ML estimates for real and hypothetical materials (not simulated directly):

Compound & Space group & Functional & Result \\
\hline
SrYAgPbS5 & R3m & ML-r2SCAN & optical index n 2.9 \\
Sc4ZnCo3 & Cc & ML-r2SCAN & longitudinal wave speed cL 5.1 km/s \\
Zr4Au2C3 & R-3m & ML-r2SCAN & elastic tensor component C44 56 GPa \\
Nb3Pd & I-4 & ML-r2SCAN & vibrational Helmholtz free energy at 298 K -27 meV/atom \\
CoMn3O8 & R-3m & ML-r²SCAN+U+rVV10 & vibrational zero-point energy 83 meV/atom \\
BaV4In2 & R-3m & ML-r2SCAN & interband part of Im ε(ω) at a photon energy of 0.5 eV 36 \\
AuBeGaSe3 & Cm & ML-r2SCAN & effective g33 along the optimum direction 34 mV m/N \\
PdIr5Cu6 & Cmmm & ML-r2SCAN & interband part of Im ε(ω) at a photon energy of 0.75 eV 95 \\